Machine-learning estimates, not calculations

At the ML-r2SCAN+rVV10 level, cubic YNi$_{2}$(100) on an orthorhombic Y$_{4}$C$_{5}$(110) substrate shows a work of separation of 2.55 J/m².